1L-ZrSe2 supported on MoSi2(110); ML-r2SCAN+rVV10 with HSE06 band edges (remark: this method failed a lab check); electron barrier: 0.28 eV
Ti2GeO6 [P-31m], (10-11) surface; ML-r2SCAN+U+rVV10; ionization potential: 7.82 eV
tetragonal ScHf2Si2 [No. 127]; ML-r2SCAN meta-GGA; bulk modulus: 131 GPa
rhombohedral Ti5Fe2Ru8Sn2Si3 [No. 166]; ML-r2SCAN+rVV10; shear modulus: 136 GPa
crystalline TiWN2 on amorphous SiO2; ML-r2SCAN meta-GGA (remark: a learned potential made the glass; this method failed a lab check); effective work function: 3.58 eV
tetragonal Ba2FeWO8 [No. 82]; ML-r2SCAN meta-GGA (remark: without LO-TO splitting); highest zone-center phonon frequency: 908 cm⁻¹
1L-BiOI supported on IrO2(110); ML-r2SCAN+rVV10; unrelaxed work of separation: 0.72 J/m²
orthorhombic La4V5Zn2Si2Sb5 [No. 63]; ML-PBEsol+SOC; resistivity at 300 K: 171 μΩ cm
monoclinic Bi2Si2O7 [No. 14], Bi interstitial migration, ion charge: 3, path: the easiest; ML-HSE06 on a learned potential's paths; migration barrier: 0.87 eV
tetragonal RbK2O(FeO2) [No. 108]; ML-HSE06 hybrid DFT; estimated band gap: 3.86 eV
tetragonal SrTiN2(001)/fluorite ThO2(111) interface; ML-r2SCAN+rVV10 with HSE06 band edges; valence offset (film less substrate): 3.17 eV
cubic magnesium monosulfide (MgS) [No. 225], S-site P; an ML model of the study of a defect (r2SCAN, against HSE06's band edges, with one trapped carrier's self-interaction removed) (remark: further charges may be stable); defect's formation energy in mid-gap, under the growth that favours it: 0.89 eV